Estimates, from a fitted model

# ML-estimated heat of formation [eV atom⁻¹]
Sr3CeGe14N22 = -0.47
DySbO4 = -2.7
NaTlS2 = -0.69
Rb2KNdCl6 = -2.4
FeAgP2Se6 = -0.26
La13Cd2Ga3Pd3S29 = -1.9
Na4TcNO4 = -1.5
Mg6I23 = -0.75